These calculated values have been blurred a little, so none is exact.

The approximate dielectric-dependent hybrid + spin-orbit coupling value of the hole barrier from the first layer into the second layer for the interface of KTaO3 with LaScxLu1−xO3 (x = 0.75) on a (001) KTaO3 substrate is about -0.71 eV.
If you need the hole barrier from the first layer into the second layer for the interface of MgS0.375Se0.25Te0.375 with MgSe1−xTex (x = 0.1875) on a (001) ZnTe substrate, approximate HSE06 + spin-orbit coupling gives about 0.21 eV.
[approximate HSE06 + spin-orbit coupling] The hole barrier from the first layer into the second layer for In0.8125Ga0.1875P/InAs0.25P0.75 on InP(001) is -0.02 eV.
Q: What is the approximate HSE06 + spin-orbit coupling hole barrier from the first layer into the second layer for the interface of In0.875Ga0.125As0.125P0.875 with In0.8125Ga0.1875As0.75P0.25 on a (001) InP substrate? A: -0.02 eV.
This section concerns the interface of GaAs1−xPx (x = 0.75) with InxAl1−xP (x = 0.25) on a (001) AlAs0.4375P0.5625 substrate, whose hole barrier from the first layer into the second layer in approximate HSE06 + spin-orbit coupling is about 0.74 eV.
For reference, the approximate HSE06 + spin-orbit coupling hole barrier from the first layer into the second layer for Cd0.6875Mg0.3125S/Zn0.1875Cd0.8125S0.625Te0.375 on InP(001) is -1.24 eV.
If approximate HSE06 + spin-orbit coupling is used for the interface of Al0.1875Ga0.8125As0.25Sb0.75 with Al0.5Ga0.5As0.8125Sb0.1875 on a (001) InP substrate, the resulting hole barrier from the first layer into the second layer is 0.80 eV.
The approximate HSE06 + spin-orbit coupling value of the hole barrier from the first layer into the second layer for the interface of Si1−xGex (x = 0.75) with Si1−xGex (x = 0.875) on a (001) Si0.25Ge0.75 substrate is -0.10 eV.
The hole barrier from the first layer into the second layer for the interface of Si1−xGex (x = 0.46875) with Si1−xGex (x = 0.75) on a (110) Ge substrate, according to approximate HSE06 + spin-orbit coupling, is -0.08 eV.
When the interface of Hg0.5625Mg0.4375Se0.125Te0.875 with CdTe on a (001) CdTe substrate is treated with approximate HSE06 + spin-orbit coupling, the hole barrier from the first layer into the second layer is 0.16 eV.
For In0.1875Al0.8125As0.0625Sb0.9375/Al0.6875Ga0.3125Sb on In0.125Al0.875Sb(110), approximate HSE06 + spin-orbit coupling gives the hole barrier from the first layer into the second layer as -0.2 eV.
With the approximate HSE06 + spin-orbit coupling functional, the hole barrier from the first layer into the second layer for the interface of ZnxMg1−xSe (x = 0.25) with HgxCd1−xS (x = 0.3125) on a (001) InP substrate works out to about -0.24 eV.
Method: approximate HSE06 + spin-orbit coupling; property: hole barrier from the first layer into the second layer; structure: the interface of AlAs1−xPx (x = 0.1875) with In0.0625Al0.9375As0.5P0.5 on a (001) GaAs substrate; value: -0.11 eV.
With exchange and correlation described by approximate HSE06 + spin-orbit coupling, the hole barrier from the first layer into the second layer for the interface of ZnSe with GaAs1−xPx (x = 0.1875) on a (110) Ge substrate is about -0.96 eV.
Here the hole barrier from the first layer into the second layer for the interface of LaAlO3 with NaTaO3 on a (001) NaTaO3 substrate is given by approximate dielectric-dependent hybrid + spin-orbit coupling as 0.39 eV.
Approximate dielectric-dependent hybrid + spin-orbit coupling | the interface of β-(InxGa1−x)2O3 (x = 0.125) with β-(InxGa1−x)2O3 (x = 0.25) on a (010) β-In0.5Ga1.5O3 substrate (remark: this method failed a lab check: barrier for holes) | hole barrier from the first layer into the second layer | about -0.1 eV
For β-Al0.75Ga1.25O3/β-AlGaO3 on β-AlGaO3(001) (remark: this method failed a lab check: barrier for holes), approximate dielectric-dependent hybrid + spin-orbit coupling gives the hole barrier from the first layer into the second layer as about 0.0 eV.
Method: approximate HSE06 + spin-orbit coupling; property: hole barrier from the first layer into the second layer; structure: the interface of AlAs1−xSbx (x = 0.875) with In0.5625Ga0.4375As0.5Sb0.5 on a (001) GaSb substrate; value: about 0.0 eV.
